Neural-network predictions for possibly hypothetical materials (not simulated directly)

With ML-DFT (r2SCAN), we obtain for Ni2BN2F (Pnma) (at 300 K) a lattice thermal conductivity κ_pure of isotopically pure material of 9.9 W/mK.
With ML-DFT (r2SCAN), we obtain for K2Li2ThMn3S7 (C2/c) an average electron effective mass of 3.2 m_0.